{"formula": "a-Si0.72Mg0.2B0.08O1.76", "xc": "ML-r2SCAN+rVV10", "remark": "a learned potential made the glass", "Young modulus [GPa]": 69}
{"formula": "Hf15WSi16", "sg": "Cm", "xc": "ML-DFT (r2SCAN)", "heat of formation [eV atom⁻¹]": -0.75}
{"formula": "Hf2SiN4", "sg": "Imma", "xc": "ML-DFT (r2SCAN)", "Tr(κ_L)/3 of the isotopically pure material at 300 K (BTE, r2SCAN functional) [W/(m·K)]": 12.5}
{"formula": "R-3m Bi(01-12) on P2/c MgWO4(010), fit 2", "xc": "ML-r2SCAN+rVV10", "remark": "this method failed a lab check", "work of separation W_sep [J m-2]": 0.33}
{"formula": "Ca3MgF8", "sg": "C222", "xc": "ML-DFT (r2SCAN)", "bulk modulus B_0 [GPa]": 70}
{"formula": "BaPdAl2", "sg": "Cmcm", "case": "(001) surface", "xc": "ML-r2SCAN+rVV10", "vacuum work function [eV]": 3.57}
{"formula": "half-Heusler FeTiTe", "xc": "ML-DFT (r2SCAN)", "remark": "without LO-TO splitting", "maximum zone-center phonon frequency (no LO-TO splitting) [cm⁻¹]": 269}
{"formula": "Ca2Be3Cd5Te10", "sg": "P-1", "xc": "ML-r2SCAN and r2SCAN+rVV10", "high-frequency relative permittivity": 7.07}
{"formula": "Cs4CuAu3Si4S16", "sg": "Cmmm", "xc": "ML-GW (G0W0 from HSE06)", "estimated band-gap energy [eV]": 2.85}
{"formula": "Tl(0001) bonded to WO3(001)", "xc": "ML-r2SCAN+rVV10", "remark": "this method failed a lab check", "work of separation W_sep [J m-2]": 0.70}
{"formula": "ZnFe3H8C3O4", "sg": "P21", "xc": "ML-DFT (r2SCAN)", "remark": "without LO-TO splitting", "maximum zone-center phonon frequency (no LO-TO splitting) [cm⁻¹]": 3289}
{"formula": "Ba3Co(CP)3", "sg": "P63/m", "xc": "ML-G0W0 with spin-orbit coupling", "estimated band-gap energy [eV]": 1.02}